Estimates from a network trained on simulations for known or invented materials:

ZrNi2Ga contact to SiGe(110) / ML-r2SCAN with HSE06 band edges (remark: this method failed a lab check) / EF − Ev at the interface: 0.44 eV
LaRu2 contact to InAs(110) / ML-r2SCAN with HSE06 band edges (remark: this method failed a lab check) / EF − Ev at the interface: 0.80 eV
Ir2Si contact to β-Ga2O3(100) / ML-r2SCAN with HSE06 band edges (remark: this method failed a lab check) / EF − Ev at the interface: 3.67 eV
ScRh contact to 6H-SiC(000-1) / ML-r2SCAN with HSE06 band edges (remark: this method failed a lab check) / EF − Ev at the interface: 1.35 eV
LaSn3 contact to AlGaN2(0001) / ML-r2SCAN with HSE06 band edges (remark: this method failed a lab check) / EF − Ev at the interface: 2.68 eV
YSe contact to CdS(0001) / ML-r2SCAN with HSE06 band edges (remark: this method failed a lab check) / EF − Ev at the interface: 2.40 eV
Hf2Ga contact to c-BN(110) / ML-r2SCAN with HSE06 band edges (remark: this method failed a lab check) / EF − Ev at the interface: 2.63 eV
MoNi4 contact to InP(100) / ML-r2SCAN with HSE06 band edges (remark: this method failed a lab check) / EF − Ev at the interface: 0.93 eV
VAu2 contact to InGaP2(110) / ML-r2SCAN with HSE06 band edges (remark: this method failed a lab check) / EF − Ev at the interface: 0.82 eV
Y5Si3 contact to GaN(000-1) / ML-r2SCAN with HSE06 band edges (remark: this method failed a lab check) / EF − Ev at the interface: 2.46 eV
ScAs contact to 4H-SiC(0001) / ML-r2SCAN with HSE06 band edges (remark: this method failed a lab check) / EF − Ev at the interface: 1.72 eV
ZrIr3 contact to AlGaAs2(001) / ML-r2SCAN with HSE06 band edges (remark: this method failed a lab check) / EF − Ev at the interface: 0.89 eV
Be on H-terminated diamond(001) / ML-r2SCAN with HSE06 band edges (remark: this method failed a lab check) / EF − Ev at the interface: 0.32 eV
LaZn contact to 6H-SiC(0001) / ML-r2SCAN with HSE06 band edges (remark: this method failed a lab check) / EF − Ev at the interface: 1.91 eV
Zr3Au contact to 6H-SiC(000-1) / ML-r2SCAN with HSE06 band edges (remark: this method failed a lab check) / EF − Ev at the interface: 1.97 eV
YTe on Si(001), with segregated Ge / ML-r2SCAN with HSE06 band edges (remark: this method failed a lab check) / EF − Ev at the interface: 0.82 eV
ZrCu5 on c-BN(001) / ML-r2SCAN with HSE06 band edges (remark: this method failed a lab check) / EF − Ev at the interface: 2.46 eV
NbAu2 contact to AlN(0001) / ML-r2SCAN with HSE06 band edges (remark: this method failed a lab check) / EF − Ev at the interface: 3.22 eV
Hf2Pd contact to ZnTe(001) / ML-r2SCAN with HSE06 band edges (remark: this method failed a lab check) / EF − Ev at the interface: 0.78 eV
W2B on O-terminated diamond(111) / ML-r2SCAN with HSE06 band edges (remark: this method failed a lab check) / EF − Ev at the interface: 2.12 eV
Ti5Si3 contact to c-BN(110) / ML-r2SCAN with HSE06 band edges (remark: this method failed a lab check) / EF − Ev at the interface: 2.76 eV
Cr3Si contact to AlGaN2(0001) / ML-r2SCAN with HSE06 band edges (remark: this method failed a lab check) / EF − Ev at the interface: 2.80 eV
RhO2 contact to ZnSe(001) / ML-r2SCAN with HSE06 band edges (remark: this method failed a lab check) / EF − Ev at the interface: 0.45 eV
Ni5Ga3 contact to 4H-SiC(0001) / ML-r2SCAN with HSE06 band edges (remark: this method failed a lab check) / EF − Ev at the interface: 1.73 eV